Estimated by a model fitted to DFT

Pm-3m Ti3InN(111) on Fm-3m Co(100)
functional: ML-estimated r2SCAN+rVV10
work of separation: 4.6 J/m²

Pt2Ge(10-10)/Nb3Se4(10-10) interface
functional: ML-estimated r2SCAN+rVV10
work of separation: 1.7 J/m²

hexagonal boron nitride (0001)/BaAgP(0001) interface
functional: ML-estimated r2SCAN+rVV10
work of separation: 0.4 J/m²

Pt3Si(11-1)/MgB9N(0001) interface
functional: ML-estimated r2SCAN+rVV10
remark: this method failed a lab check: work of separation
work of separation: 3.9 J/m²

vanadium(110)/InGaO3(10-12) interface
functional: ML-estimated r2SCAN+rVV10
remark: this method failed a lab check: work of separation
work of separation: 4.3 J/m²

tungsten carbide (11-20)/tin telluride (111) interface
functional: ML-estimated r2SCAN+rVV10
remark: this method failed a lab check: work of separation
work of separation: 1.7 J/m²

chromium(110) on calcium molybdate (001) (scheelite structure)
functional: ML-estimated r2SCAN+rVV10
remark: this method failed a lab check: a work of adhesion's change between two substrates
work of separation: 1.9 J/m²

P21/m Nb2Se3(10-1) on Immm K2PtS2(001)
functional: ML-estimated r2SCAN+rVV10
remark: this method failed a lab check: work of separation
work of separation: 0.4 J/m²

F-43m Li2AgSb(110) on I-42d AgInS2(110)
functional: ML-estimated r2SCAN+rVV10
work of separation: 0.9 J/m²

Co2MnSi(110)/scandium monoselenide (100) interface
functional: ML-estimated r2SCAN+rVV10
work of separation: 2.1 J/m²

silicon ditelluride (0001)/aluminum(111) interface
functional: ML-estimated r2SCAN+rVV10
work of separation: 0.8 J/m²

thorium mononitride (100)/praseodymium dihydride (110) interface
functional: ML-estimated r2SCAN+rVV10
work of separation: 1.3 J/m²

cobalt(0001) on vanadium pentoxide (001) (shcherbinaite structure)
functional: ML-estimated r2SCAN+rVV10
remark: this method failed a lab check: a work of adhesion's change between two substrates
work of separation: 1.3 J/m²

Fm-3m Al(111) on Pm-3m SrHg(100)
functional: ML-estimated r2SCAN+rVV10
work of separation: 1.5 J/m²

TbMg(110)/silver(100) interface
functional: ML-estimated r2SCAN+rVV10
work of separation: 2.2 J/m²

iridium monosilicide (010)/nickel monoboride (010) interface
functional: ML-estimated r2SCAN+rVV10
work of separation: 3 J/m²